Neural-network predictions for materials that may not exist:

[ML-HSE06 with spin-orbit coupling where it matters, averaged at 300 K] Cd₁₀Rb₂K₃Cl₂₅ [C2/m, monoclinic]: average effective mass of holes with the HSE06 hybrid functional = 4.8 m0
[ML-r2SCAN meta-GGA] Cs₂LiInC₆N₆ [Fm3̄m, cubic]: hole effective mass mp* = 5.0 m0
[ML-r2SCAN meta-GGA] AlMoO₄ [Cmmm, orthorhombic]: hole effective mass mp* = 2.26 m0
[ML-r²SCAN+rVV10] CsRbZrBi2Te6 [I4mm]: hole effective mass mp* = 0.43 m0
[ML-r²SCAN+rVV10] KUI6 [C2/m]: hole effective mass mp* = 1.69 m0
[ML-r²SCAN+rVV10] MgGaSbTe [R3m]: hole effective mass mp* = 0.39 m0
[ML-r2SCAN meta-GGA] Na2Tl3F5 [C2/m]: hole effective mass mp* = 1.62 m0
[ML-r2SCAN meta-GGA] H₄O₄Se₂S [Amm2, orthorhombic]: hole effective mass mp* = 1.45 m0
[ML-r2SCAN meta-GGA] Ca₃SeF₄ [R3̄m, rhombohedral]: hole effective mass mp* = 1.34 m0
[ML-r²SCAN+rVV10] ScCsGeTe₃ [P2₁/m, monoclinic]: hole effective mass mp* = 0.80 m0
[ML-r²SCAN+rVV10] Mg₁₀SiSb₂CN₄ [P1, triclinic]: hole effective mass mp* = 0.59 m0
[ML-r²SCAN+U] CuCdCaF₆ [P4₂nm, tetragonal]: hole effective mass mp* = 13.0 m0
[ML-r²SCAN+rVV10] SnCs₂Cl₆ [P4/mnc, tetragonal]: hole effective mass mp* = 2.54 m0
[ML-r²SCAN+rVV10] TcRb₂I₅Cl [I4mm, tetragonal]: hole effective mass mp* = 0.89 m0
[ML-r²SCAN+rVV10] KLaMgSe3 [Cmcm]: hole effective mass mp* = 1.70 m0
[ML-r²SCAN+U] Co₂SbAsPt₂O₁₂ [P1̄, triclinic]: hole effective mass mp* = 3.9 m0
[ML-r²SCAN+rVV10] Ga₂Se₂S [Imm2, orthorhombic]: hole effective mass mp* = 0.87 m0
[ML-r2SCAN meta-GGA] Zr2(PO4)2(WO4) [Cc]: hole effective mass mp* = 7.3 m0
[ML-r2SCAN meta-GGA] SrHfAs₂O₈ [Fdd2, orthorhombic]: hole effective mass mp* = 5.9 m0
[ML-r2SCAN meta-GGA] CaCrGeO₄·H₂O [P2₁/c, monoclinic]: hole effective mass mp* = 21.3 m0
[ML-r²SCAN, averaged at 300 K, over all directions] Al₅Sc₃O₁₂ [Ia3̄d, cubic]: average effective mass of holes = 3.7 m0
[ML-r²SCAN+rVV10] Zr₂HgBr₄ [C2/m, monoclinic]: hole effective mass mp* = 0.80 m0
[ML-r2SCAN meta-GGA] BaHfNb2O8 [P1]: hole effective mass mp* = 4.0 m0
[ML-r2SCAN meta-GGA] Ag₄Cd₂Al₂Ge₂Te₃S₈ [Immm, orthorhombic]: hole effective mass mp* = 0.89 m0
[ML-r²SCAN+rVV10] BiAgBa₂Te [P6₃/mmc, hexagonal]: hole effective mass mp* = 0.254 m0
[ML-r²SCAN+U] TlMg2OsO6 [R3]: hole effective mass mp* = 3.3 m0
[ML-r²SCAN+rVV10] Tl₂GeCl₆ [Pbam, orthorhombic]: hole effective mass mp* = 1.45 m0
[ML-r2SCAN meta-GGA] CaSbF₆ [R3̄, rhombohedral]: hole effective mass mp* = 10.5 m0
[ML-r2SCAN meta-GGA] K4LiSn3S24 [P-1]: hole effective mass mp* = 8.1 m0
[ML-r²SCAN+rVV10] Zn2TeO4 [I4/m]: hole effective mass mp* = 2.03 m0
[ML-r²SCAN+rVV10] C₂₀H₁₃BrO₂S [P1̄, triclinic]: hole effective mass mp* = 8.1 m0
[ML-r2SCAN meta-GGA] C₆H₂Cl₃NO₂ [P1̄, triclinic]: hole effective mass mp* = 5.6 m0